Neural-network predictions for known or invented materials.

[ML-r²SCAN] BiPd2CuP (P21/m): imaginary dielectric function ε_2 (interband only) at 1 eV = 37.9
[ML-r²SCAN] Tm5Sb3 (I4mm): imaginary dielectric function ε_2 (interband only) at 1 eV = 22.2